1. Ga(111) on top of BaBr2(100): ML-r2SCAN+rVV10 with HSE06 band edges (remark: this method failed a lab check) electron barrier 2.0 eV
2. IrO2(100) on top of trigonal SiO2(01-11): ML-r2SCAN+rVV10 with HSE06 band edges (remark: this method failed a lab check) electron barrier 4.8 eV
3. P6/mmm HfB2(10-11) on Fd-3m ZnRh2O4(110): ML-r2SCAN+rVV10 with HSE06 band edges (remark: this method failed a lab check) electron barrier 1.3 eV
4. Nb3Ge(110) on top of PbSe(110): ML-r2SCAN+rVV10 with HSE06 band edges (remark: this method failed a lab check) electron barrier -0.1 eV
5. C2/m CuAl(10-1) on R-3m Sb2Te2Se(0001): ML-r2SCAN+rVV10 with HSE06 band edges (remark: this method failed a lab check) electron barrier -0.3 eV
6. WC(10-11) on top of MgO2H2(0001): ML-r2SCAN+rVV10 with HSE06 band edges (remark: this method failed a lab check) electron barrier 1.6 eV
7. Au(100) on top of KErS2(10-14): ML-r2SCAN+rVV10 with HSE06 band edges (remark: this method failed a lab check; 4f levels left out) electron barrier 1.2 eV
8. ZrC(100) on top of SrTe(100): ML-r2SCAN+rVV10 with HSE06 band edges (remark: this method failed a lab check) electron barrier 1.3 eV
9. LaNi2(110) on top of GaP(111)B: ML-r2SCAN+rVV10 with HSE06 band edges (remark: this method failed a lab check) electron barrier 1.2 eV
10. P-6m2 NbN(10-10) on I-42m NiSi3P4(100): ML-r2SCAN+rVV10 with HSE06 band edges (remark: this method failed a lab check) electron barrier 0.5 eV
11. Hf3AlN(001) on top of GdScO3(100): ML-r2SCAN+rVV10 with HSE06 band edges (remark: this method failed a lab check; 4f levels left out) electron barrier 1.8 eV
12. hexagonal NbN(10-11) on top of Ag2SiS3(10-1): ML-r2SCAN+rVV10 with HSE06 band edges (remark: this method failed a lab check) electron barrier 0.8 eV
13. Mo(111) on top of hexagonal MoS2(0001): ML-r2SCAN+rVV10 with HSE06 band edges (remark: this method failed a lab check) electron barrier 0.6 eV
14. Fm-3m TaN(100) on P-3m1 MgBr2(0001): ML-r2SCAN+rVV10 with HSE06 band edges (remark: this method failed a lab check) electron barrier 0.3 eV
15. Ta2C(0001) on top of hexagonal CuI(10-10): ML-r2SCAN+rVV10 with HSE06 band edges (remark: this method failed a lab check) electron barrier 1.6 eV
16. R-3m PtCoO2(01-12) on Pm-3m Sr3BiN(110): ML-r2SCAN+rVV10 with HSE06 band edges (remark: this method failed a lab check) electron barrier 0.9 eV